Surrogate-model predictions

surrogate r2SCAN+rVV10 gives cubic CaF₂(111) with a cubic YB₆(111) overlayer (remark: this method failed a lab check: work of separation) a W_sep of 0.8 J/m2.